Estimated by a model fitted to DFT

Calculations on the silver–arsenic complex (Ag_{Si}–As_{Si}) in Si with ML-estimated hybrid DFT (HSE06) yield a pairing energy for Ag_{Si}^{0} + As_{Si}^{+1} -> (Ag_{Si}–As_{Si})^{+1} (isolated defects minus complex) of 0.59 eV.

With ML-predicted hybrid DFT (HSE06), we obtain for the barium–sodium complex (Ba_{Si}–Na_{i}) in β-Si3N4 (remark: shallow levels aren't counted) a (+2/+1) defect level above the top of the valence band of 0.14 eV.

Calculations on the beryllium–strontium complex (Be_{Al}–Sr_{Al}) in α-Al2O3 [R-3c] with surrogate hybrid DFT (HSE06) (remark: shallow levels aren't counted) yield a (0/-1) defect level above the top of the valence band of 1.58 eV.

Calculations on the scandium–hydrogen complex (Sc_{W}–H_{i}) in tungstenite (WS2) [P6_3/mmc] with estimated hybrid DFT (HSE06) (remark: shallow levels aren't counted) yield a (0/-1) defect level above the top of the valence band of 0.17 eV.

Calculations on a vacancy of Al next to interstitial Cl in rhombohedral LaAlO3 [R-3c] with ML-estimated hybrid DFT (HSE06) yield a pairing energy for Fermi level at the valence band maximum (isolated defects minus complex) of 1.06 eV.

Calculations on Cu on B's site next to interstitial N in cubic BAs [F-43m] with estimated hybrid DFT (HSE06) yield a pairing energy for Cu_{B}^{-1} + N_{i}^{-1} -> (Cu_{B}–N_{i})^{-2} (isolated defects minus complex) of 0.12 eV.

Calculations on Mn on Ge's site next to S on Ge's site in zinc-blende SiGe [F-43m] (an ordered alloy) with estimated hybrid DFT (HSE06) yield a pairing energy for Fermi level in the middle of the gap (isolated defects minus complex) of 0.74 eV.

With ML-estimated hybrid DFT (HSE06), we obtain for the cadmium–nitrogen complex (Cd_{Ga}–N_{i}) in GaN (remark: shallow levels aren't counted) a (+2/+1) defect level above the top of the valence band of 0.79 eV.

Calculations on the molybdenum–selenium complex (Mo_{Hf}–Se_{O}) in monoclinic HfO2 with ML-estimated hybrid DFT (HSE06) (remark: shallow levels aren't counted) yield a (+2/+1) defect level above the top of the valence band of 2.61 eV.

With surrogate hybrid DFT (HSE06), we obtain for the germanium–yttrium complex (Ge_{In}–Y_{In}) in bixbyite In2O3 [Ia-3] a pairing energy for Ge_{In}^{+1} + Y_{In}^{0} -> (Ge_{In}–Y_{In})^{+1} (isolated defects minus complex) of 0.08 eV.

With ML-hybrid DFT (HSE06), we obtain for the aluminum–selenium complex (Al_{Ga}–Se_{O}) in InGaZnO4 [P2/m] (long-range-ordered alloy) (remark: shallow levels aren't counted) a (+2/+1) defect level above the top of the valence band of 0.9 eV.

With surrogate hybrid DFT (HSE06), we obtain for the silicon–sodium complex (Si_{Zr}–Na_{i}) in monoclinic ZrO2 a pairing energy for neutral defects (isolated defects minus complex) of 1.29 eV.

With ML-hybrid DFT (HSE06), we obtain for the copper–nickel complex (Cu_{i}–Ni_{i}) in 4H-SiC a pairing energy for Cu_{i}^{-1} + Ni_{i}^{0} -> (Cu_{i}–Ni_{i})^{-1} (isolated defects minus complex) of 0.73 eV.

With surrogate DFT (r2SCAN), we obtain for migration of the antimony interstitial in AlN (charge state +3) a migration barrier of 2.03 eV.

Calculations on Mg on Y's site next to Si on Y's site in cubic Y2O3 [Ia-3] with surrogate hybrid DFT (HSE06) yield a pairing energy for Mg_{Y}^{-1} + Si_{Y}^{-1} -> (Mg_{Y}–Si_{Y})^{-2} (isolated defects minus complex) of 0.1 eV.

Calculations on the germanium–sodium complex (Ge_{Ga}–Na_{Ga}) in GaAs with surrogate hybrid DFT (HSE06) (remark: shallow levels aren't counted) yield a (0/-1) defect level above the top of the valence band of 0.08 eV.

With surrogate DFT (r2SCAN), we obtain for S migration by the interstitial mechanism in YOF [R-3m] (rhombohedral, charge +2) a migration barrier of 1.51 eV.

With ML-predicted hybrid DFT (HSE06), we obtain for the cadmium–nitrogen complex (Cd_{Ce}–N_{i}) in fluorite CeO2 a pairing energy for Cd_{Ce}^{0} + N_{i}^{+3} -> (Cd_{Ce}–N_{i})^{+3} (isolated defects minus complex) of 2.52 eV.

With ML-DFT (r2SCAN), we obtain for migration of the niobium interstitial in Ga2O3 [C2/m] (β-phase, charge state +3) a migration barrier of 1.27 eV.

With ML-hybrid DFT (HSE06), we obtain for Ti on Hf's site next to interstitial Co in HfZrO4 [Pc] (an ordered alloy) a pairing energy for Fermi level at the host's own trapped hole's level (isolated defects minus complex) of 0.28 eV.

With ML-estimated hybrid DFT (HSE06), we obtain for In on Si's site next to interstitial Na in HfSiO4 [I41/amd] (remark: shallow levels aren't counted) a (+2/+1) defect level above the top of the valence band of 0.05 eV.

With ML-estimated hybrid DFT (HSE06), we obtain for the indium–oxygen complex (In_{B}–O_{N}) in h-BN (remark: shallow levels aren't counted) a (+1/0) defect level above the top of the valence band of 3.28 eV.

With ML-estimated hybrid DFT (HSE06), we obtain for the hafnium–sulfur complex (Hf_{Si}–S_{O}) in alpha-quartz SiO2 a pairing energy for Hf_{Si}^{0} + S_{O}^{+2} + h⁺ -> (Hf_{Si}–S_{O})^{+3} (isolated defects minus complex) of 2.34 eV.

With surrogate hybrid DFT (HSE06), we obtain for interstitial Cr next to interstitial Cr in 2H-MoS2 [P63/mmc] a pairing energy for Cr_{i}^{0} + Cr_{i}^{0} -> (Cr_{i}–Cr_{i})^{0} (isolated defects minus complex) of 0.95 eV.